A fitted model's guesses for real and hypothetical materials (not first-principles results)

Calculations on Mg2K3F7 (#139) (temperature: 300 K) with ML-r2SCAN yield a lattice thermal diffusivity of 1.36 mm²/s.